Estimates, from a fitted model

# ML-estimated melting point [K]
Ti1.7Zr0.3SnC 2153
Lu2Pt3O9 1866
Ag4MnGa 947
AsPt5 (#12) 1379
TiPd2 1728
La6Fe23 1404
Co2PdAl3 (#123) 1667
Ag8GeO6 1064